# Machine-learning estimates for possibly hypothetical materials (not calculations)

HfSiS contact to monolayer arsenene / ML-r2SCAN+rVV10 / work per unit area to rigidly separate the interface 0.3 J m-2
V(110) contact to monolayer ZrS2 / ML-r2SCAN+rVV10 / work per unit area to rigidly separate the interface 3.4 J m-2
monolayer BiOBr on Cu3Au(111) / ML-r2SCAN+rVV10 / work per unit area to rigidly separate the interface 0.4 J m-2
As(0001) contact to monolayer GaS / ML-r2SCAN+rVV10 / work per unit area to rigidly separate the interface 0.2 J m-2
Pt3Sn(111) contact to monolayer ZrS2 / ML-r2SCAN+rVV10 / work per unit area to rigidly separate the interface 1.1 J m-2
WSi2(110) contact to monolayer BiOCl / ML-r2SCAN+rVV10 / work per unit area to rigidly separate the interface 0.5 J m-2
CoSi2(110) contact to monolayer InSe / ML-r2SCAN+rVV10 / work per unit area to rigidly separate the interface 0.6 J m-2
ZrTe2 contact to monolayer PbI2 / ML-r2SCAN+rVV10 / work per unit area to rigidly separate the interface 0.2 J m-2
TiC(100) contact to monolayer PbI2 / ML-r2SCAN+rVV10 / work per unit area to rigidly separate the interface 0.3 J m-2
RhTe2 contact to monolayer ZrNCl / ML-r2SCAN+rVV10 / work per unit area to rigidly separate the interface 0.2 J m-2
monolayer WSSe (Se side down) on Tl(10-10) / ML-r2SCAN+rVV10 / work per unit area to rigidly separate the interface 0.4 J m-2
monolayer PdSe2 on In(001) / ML-r2SCAN+rVV10 / work per unit area to rigidly separate the interface 0.7 J m-2
ZrTe2 contact to monolayer phosphorene / ML-r2SCAN+rVV10 / work per unit area to rigidly separate the interface 0.3 J m-2
TiTe2 contact to monolayer TiS3 / ML-r2SCAN+rVV10 / work per unit area to rigidly separate the interface 0.3 J m-2
TaC(100) contact to monolayer Bi2Se3 / ML-r2SCAN+rVV10 / work per unit area to rigidly separate the interface 0.7 J m-2
PtTe2 contact to monolayer MoSe2 / ML-r2SCAN+rVV10 / work per unit area to rigidly separate the interface 0.3 J m-2
TiN(100) contact to monolayer α-In2Se3 (octahedral In down) / ML-r2SCAN+rVV10 / work per unit area to rigidly separate the interface 1.0 J m-2
Ni(100) contact to monolayer MoSSe (S side down) / ML-r2SCAN+rVV10 / work per unit area to rigidly separate the interface 1.8 J m-2
Ti2CCl2 contact to monolayer GaTe / ML-r2SCAN+rVV10 / work per unit area to rigidly separate the interface 0.2 J m-2
Ti2CCl2 contact to monolayer ZrSe2 / ML-r2SCAN+rVV10 / work per unit area to rigidly separate the interface 0.2 J m-2
Ag(111) contact to monolayer α-In2Se3 (octahedral In down) / ML-r2SCAN+rVV10 / work per unit area to rigidly separate the interface 0.9 J m-2
monolayer Sb2Te3 on MoSi2(110) / ML-r2SCAN+rVV10 / work per unit area to rigidly separate the interface 1.2 J m-2
HfSiS contact to monolayer PdSe2 / ML-r2SCAN+rVV10 / work per unit area to rigidly separate the interface 0.3 J m-2
Co(10-10) contact to monolayer WSSe (S side down) / ML-r2SCAN+rVV10 / work per unit area to rigidly separate the interface 1.1 J m-2
monolayer PdS2 on VTe2 / ML-r2SCAN+rVV10 / work per unit area to rigidly separate the interface 0.3 J m-2
monolayer InSe on Ca2N / ML-r2SCAN+rVV10 / work per unit area to rigidly separate the interface 2.4 J m-2
VSe2 contact to monolayer α-In2Se3 (tetrahedral In down) / ML-r2SCAN+rVV10 / work per unit area to rigidly separate the interface 0.2 J m-2
CoSi2(111) contact to monolayer SnO / ML-r2SCAN+rVV10 / work per unit area to rigidly separate the interface 1.2 J m-2
AuIn2(111) contact to monolayer ZrSe3 / ML-r2SCAN+rVV10 / work per unit area to rigidly separate the interface 0.9 J m-2
monolayer PtS2 on HfN(100) / ML-r2SCAN+rVV10 / work per unit area to rigidly separate the interface 2.6 J m-2
ZrSiS contact to monolayer GaTe / ML-r2SCAN+rVV10 / work per unit area to rigidly separate the interface 0.3 J m-2
Co(10-10) contact to monolayer HfS2 / ML-r2SCAN+rVV10 / work per unit area to rigidly separate the interface 1.4 J m-2